Machine-learning estimates, not calculations

compound & method & remark & work of separation [J/m2] \\
\hline
CuZn (110) deposited on B-terminated aluminium diboride-structured YB2 (0001) & ML-predicted r2SCAN+rVV10 & this method has passed no lab check, and failed one on pairs that react & 3.99 \\